Estimated by a model fitted to DFT

Crystal  Method  Remark  W_sep [J m-2]
Cu(110) [Fm-3m]/Sb2Te3(0001) [R-3m] stack  ML-estimated r2SCAN+rVV10  this method failed a lab check: work of separation  1.3
TmMg(110) [Pm-3m]/GdAlO3(100) [Pnma] stack  ML-estimated r2SCAN+rVV10  this method failed a lab check: work of separation  2.1
I41md NbP(103) on Pnma PtSi(101)  ML-estimated r2SCAN+rVV10  -  2.2
PbS(111) [Fm-3m]/AgYTe2(101) [P-421m] stack  ML-estimated r2SCAN+rVV10  -  0.6